These calculated values have been blurred a little, so none is exact

approximate HSE06 predicts that a single C atom replacing N and Li on the Ga sublattice side by side in wurtzite GaN (remark: C_N–Li_Ga can rearrange into a lower defect) has an energy lowering upon pairing, C_N(-1) + Li_Ga(-1) → C_N–Li_Ga(-2) of 0.54 eV.
approximate HSE06 gives Li on Zn's site next to Li on Zn's site in wurtzite ZnO (P63mc) (remark: Li_Zn probably holds its hole too weakly here) a binding energy of the complex formed via Li_Zn(-1) + Li_Zn(-1) → Li_Zn–Li_Zn(-2) of -0.97 eV.
approximate HSE06 predicts that the H_i defect and Li substituting for Al on neighbouring sites in wurtzite AlN has a pair binding energy at total charge -3 of -0.88 eV.
approximate HSE06 predicts that C at a site normally held by O and an extra H atom between lattice sites side by side in HfO2 (Pca21) has a binding energy (positive if they attract) (C_O(-2) + H_i(-1) → C_O–H_i(-3)) of -0.5 eV.